Surrogate-model predictions

Q: What does ML-estimated DFT (r2SCAN) give for vanadium hopping between interstitial positions in 3C-SiC (+1 charge state)?
A: The migration barrier is 2.84 eV.